ML estimates for known or invented materials (not simulated directly).

With ML-r2SCAN, we obtain for monoclinic CdGa$_2$O$_4$ (space group P2$_1$/m, no. 11) a vibrational Helmholtz free energy at 600 K of -50 meV atom⁻¹.

With ML-r2SCAN+U, we obtain for tetragonal CsSr$_2$Fe$_3$CoSi$_2$O$_{12}$ (space group P$\bar{4}$, no. 81) a vibrational Helmholtz free energy at 600 K of -60 meV atom⁻¹.